Properties predicted by machine learning for possibly hypothetical materials (not first-principles results).

compound & symmetry & case & functional & remark & result \\
\hline
rhombohedral RbTaTe$_2$H$_2$Se$_2$ & R3m, rhombohedral & - & ML-r2SCAN+rVV10 & - & effective mass of electrons 0.8 mₑ \\
Sc4GeO8 & Pnma & Ge on Sc's site, in the growth that favours it most & ML-r2SCAN with HSE06 band edges & further charges may be stable & defect formation energy with E$_F$ halfway between the VBM and CBM 0.6 eV \\
Al$_3$Be/amorphous HfO$_2$ stack & - & - & ML-r²SCAN & a learned potential made the glass & unrelaxed W$_{ad}$ 2.3 J/m² \\
cubic Cr$_{15}$Pt$_{12}$C$_2$ (111) & Fm$\bar{3}$m, cubic & - & an ML model of the study of adsorption in HSE06+D4 (starting from r2SCAN+rVV10's structures) & - & ΔE$_{ads}$(CO) at the HSE06-D4 level -2.2 eV \\
CuIn4SnSe8 & R3m & - & ML-r²SCAN & - & formation energy per atom -0.6 eV per atom \\
hexagonal SrWSiN$_4$ (10$\bar{1}$0) & P6$_3$, hexagonal & from the bulk band edges & ML-HSE & - & VBM depth below vacuum 5.9 eV \\
BaAu2Ga5 & C2/m & - & ML-r²SCAN & - & formation energy per atom -0.4 eV per atom \\
amorphous germanium-tellurium-selenium (19 at.% Ge, 51 at.% Te and 30 at.% Se) & - & - & ML-r2SCAN+rVV10 & a learned potential made the glass & elastic modulus (E) 17 GPa \\
amorphous silver-gallium-tellurium-sulfur (22 at.% Ag, 15 at.% Ga, 33 at.% Te and 30 at.% S) & - & - & ML-r2SCAN+rVV10 & a learned potential made the glass & elastic modulus (E) 33 GPa \\
triclinic Fe$_3$ReO$_8$ & P1, triclinic & - & ML-r2SCAN, quasi-harmonic to first order & - & r2SCAN-calculated average linear thermal expansivity at T = 300 K 9 ×10⁻⁶ K⁻¹ \\
CaGd3N4 & Pm-3m & (111) surface & ML-r²SCAN & - & work function φ 3.0 eV \\
amorphous copper-germanium-selenium-sulfur (37 at.% Cu, 21 at.% Ge, 11 at.% Se and 31 at.% S) & - & - & ML-r2SCAN with HSE06's shift & a learned potential made the glass; this method failed a lab check & predicted optical band gap (Tauc) 1.4 eV \\
AlAs/Al$_{0.75}$Ga$_{0.25}$P$_{0.3125}$Sb$_{0.6875}$ heterojunction, (001) orientation, at the in-plane lattice constant of In$_{0.25}$Al$_{0.75}$As & - & - & ML-HSE06+SOC & this method failed a lab check & barrier height for electrons going from AlAs to Al$_{0.75}$Ga$_{0.25}$P$_{0.3125}$Sb$_{0.6875}$ 0.2 eV \\
tetragonal Al$_3$FeH$_4$O$_8$ & I4/mmm, tetragonal & - & ML-r2SCAN+rVV10, averaged at 300 K & - & average hole effective mass 2.3 mₑ \\
monoclinic Ta$_3$Ga$_7$ & C2/m, monoclinic & - & ML-r²SCAN & - & plasma energy ħω_p 3.3 eV \\
Ba4SrFeAs2O12 & Fmm2, No. 42 & - & ML-r2SCAN+U & - & predicted E$_{gap}$ 1.7 eV \\